| formula | symmetry | system | theory | remark | result |
|---|---|---|---|---|---|
| silver chromium sulfide AgCrS2 | No. 160 | - | ML-r2SCAN | without LO-TO splitting | maximum zone-center phonon frequency (no LO-TO splitting) 374 1/cm |
| Na3Pb2Sb(SO4)6 | No. 1 | - | ML-r2SCAN+U | - | ΔEf -1.7 eV/atom |
| CaPd3S4 | Pm-3n | Ca and Pd on each other's sites, charge: 0 | ML-r2SCAN | - | E_f (close antisite pair) 2.3 eV |
| Si4GeCuN2 | P-6m2 | - | ML-r2SCAN | - | plasma energy ħω_p 4.0 eV |
| La-Rh compound La5Rh2 | No. 15 | (11-1) face | an ML model of the study of adsorption in HSE06+D4 (starting from r2SCAN's structures) | - | energy change on sulfur adsorption using the HSE06 hybrid functional with Grimme's D4 dispersion -3.9 eV |
| a-ZrO2 with a crystalline HfTiC2 overlayer | - | - | ML-r2SCAN | a learned potential made the glass | unrelaxed Wad 2.1 J m⁻² |
| amorphous Sb33Te34Se33 | - | - | ML-HSE06 | a learned potential made the glass | estimated bandgap without tail states 1.3 eV |
| Ag2ZnGeS4 | No. 7 | chromium substituting for zinc | ML-DD-RSH-CAM | further charges may be stable | (0/−) defect level above the top of the valence band 2.4 eV |
| (01-11)-oriented CsRb2Sc(PO4)2 surface | No. 164 | from the bulk band edges | ML-HSE06 | - | ionization potential 6.2 eV |
| Mo2SiO7 | No. 3 | - | ML-r2SCAN | without LO-TO splitting | maximum zone-center phonon frequency (no LO-TO splitting) 988 1/cm |
| antimonene monolayer supported on Pd (100) | - | - | ML-r2SCAN+rVV10 with HSE06 band edges | this method failed a lab check | n-type barrier height 1.0 eV |
| CuInSiS4 | No. 63 | - | ML-r2SCAN+rVV10 | without LO-TO splitting | maximum zone-center phonon frequency (no LO-TO splitting) 550 1/cm |
| amorphous Si88Ti12 oxynitride with 9% N | - | - | ML-HSE06 | a learned potential made the glass | estimated bandgap with tail states 3.8 eV |
| amorphous Hf61Sr23La9Si7 oxide | - | - | ML-r2SCAN+rVV10 | a learned potential made the glass | Young modulus 103 GPa |
| Hf3NiSb2As2 | No. 156 | - | ML-r2SCAN | - | ΔEf -0.8 eV/atom |
| Sc3AuN | Imma | (112) surface | ML-r2SCAN | - | surface energy γ 1.7 J m⁻² |
| monolayer BiOCl on Ti(0001) | - | - | ML-r2SCAN+rVV10 with HSE06 band edges | this method failed a lab check | n-type barrier height 0.7 eV |
| La0.5Bi0.5InO3/La0.5Bi0.5ScO3 on YScO3(001) | - | - | an ML model of a dielectric-dependent hybrid + SOC | this method failed a lab check | valence band lineup (first layer measured from the second layer) 0.0 eV |
| Ca-Ag-Bi compound Ca2AgBi | No. 225 | (111) face | an ML model of the study of adsorption in HSE06 (starting from r2SCAN's structures) | - | HSE06 adsorption energy of CO -0.6 eV |
| RbMgGaF6 | Imma | - | ML-r2SCAN+rVV10 | - | estimated bandgap 6.7 eV |
| amorphous 83.3SiO2-7.2Y2O3-3.9Al2O3-5.6SrO (mol%) | - | - | ML-r2SCAN | a learned potential made the glass | estimated bandgap with tail states 4.7 eV |
| lithium holmium germanide LiHo4Ge4 | No. 62 | (010) face | ML-r2SCAN | - | surface energy γ 1.1 J m⁻² |
| La8Bi4AsSe3 | No. 166 | - | ML-r2SCAN+rVV10 | - | modulus of elasticity in shear 36 GPa |
| VBiTe | P213 | - | ML-r2SCAN | - | ρ(300 K) 102 μΩ-cm |